Surrogate-model predictions

Calculations on ZrSi2(021) on top of AlInP2(112) [zincblende (110)] with ML-estimated r2SCAN+rVV10 (remark: this method failed a lab check: work of separation) yield a work of separation of 1.36 J/m². Calculations on TiC(100) on top of V2AlC(0001) with ML-estimated r2SCAN+rVV10 yield a work of separation of 4.26 J/m². Calculations on Fm-3m Ir2P(111) on P4/mmm FePt(101) with ML-estimated r2SCAN+rVV10 yield a work of separation of 3.2 J/m². With ML-estimated r2SCAN+rVV10, we obtain for R-3 Ba2BiSbO6(10-14) on R-3m KLuS2(10-14) a work of separation of 0.89 J/m². Calculations on P6/mmm BaAg5(11-21) on Fm-3m HfC(100) with ML-estimated r2SCAN+rVV10 yield a work of separation of 1.51 J/m². With ML-estimated r2SCAN+rVV10, we obtain for C2/m Ta2Te3(20-1) on Fm-3m Pd(111) a work of separation of 1.56 J/m². Calculations on hexagonal Co(10-10) on top of HfTe3(001) with ML-estimated r2SCAN+rVV10 yield a work of separation of 1.35 J/m². Calculations on Co2MnSn(110) on top of BaSnO3(110) with ML-estimated r2SCAN+rVV10 (remark: this method failed a lab check: work of separation) yield a work of separation of 2.22 J/m². With ML-estimated r2SCAN+rVV10, we obtain for CrCl3(0001) on top of InN(10-10) a work of separation of 0.37 J/m². With ML-estimated r2SCAN+rVV10, we obtain for TiH2(101) on top of YSe(100) a work of separation of 0.95 J/m². Calculations on Ag2ZnSnS4(001) on top of AgCl(100) with ML-estimated r2SCAN+rVV10 yield a work of separation of 0.7 J/m². Calculations on V2GaC(10-10) on top of Au(110) with ML-estimated r2SCAN+rVV10 yield a work of separation of 2.43 J/m². Calculations on BaMoO3(100) on top of WSi2(001) with ML-estimated r2SCAN+rVV10 yield a work of separation of 2.19 J/m². With ML-estimated r2SCAN+rVV10, we obtain for Y3Ge5(001) on top of Rh(100) a work of separation of 4.21 J/m². With ML-estimated r2SCAN+rVV10, we obtain for AlB2(0001) on top of Pb(100) a work of separation of 1.05 J/m². With ML-estimated r2SCAN+rVV10, we obtain for Ni3S2(21-31) on top of Zr5Al3C(10-11) a work of separation of 2.96 J/m².